Surrogate-model predictions

P6$_3$/mmc Tc(0001)/I4/mcm Hf$_2$Ge(211) by ML-predicted r²SCAN+rVV10 => separation work 4.2 J m-2